triclinic Al4 O15 Sc2 Sr3 Zn3 (space group P-1) | ML-r²SCAN | mean electron mass 0.5 electron masses
orthorhombic K2 Nb5 O15 Y1 (space group Cmmm) | ML-r²SCAN | mean electron mass 0.7 electron masses
monoclinic Ag6 F12 Tl1 (space group C2) | ML-r²SCAN+rVV10 | mean electron mass 6 electron masses
KTlBr4 (space group P212121) | ML-r²SCAN+rVV10 | mean electron mass 0.7 electron masses
monoclinic Cd1 Cu2 O4 (space group P21) | ML-r²SCAN | mean electron mass 1.9 electron masses
tetragonal Ca2 I2 O2 Zn1 (space group I4/mmm) | ML-r²SCAN+rVV10 | mean electron mass 0.4 electron masses
tetragonal Al1 Nb1 O6 Si1 (space group P42nm) | ML-r²SCAN | mean electron mass 1.3 electron masses
triclinic C18H20N4NiO6 (space group P-1) | ML-r²SCAN+rVV10 | mean electron mass 7 electron masses
monoclinic Al4 Ga2 O9 (space group C2/m) | ML-r²SCAN | mean electron mass 0.4 electron masses
monoclinic O3 Pb1 Se1 (space group P21/c) | ML-r²SCAN | mean electron mass 1.0 electron masses
orthorhombic As16 Ca16 Cd7 Mg1 (space group Cmc21) | ML-r²SCAN+rVV10 | mean electron mass 0.26 electron masses
Ba4HfN4 (space group P-1) | ML-r²SCAN | mean electron mass 0.7 electron masses
monoclinic CH7CuN9 (space group C2/c) | ML-r²SCAN+rVV10 | mean electron mass 22 electron masses
monoclinic Ca1 Fe1 O6 W2 (space group C2/c) | ML-r²SCAN+U | mean electron mass 6 electron masses
orthorhombic F2 Ge1 O4 V2 (space group Pnma) | ML-r²SCAN+U | mean electron mass 16 electron masses
rhombohedral Ce3 Pa1 Rb3 S8 (space group R-3m) | ML-r²SCAN+rVV10 | mean electron mass 4 electron masses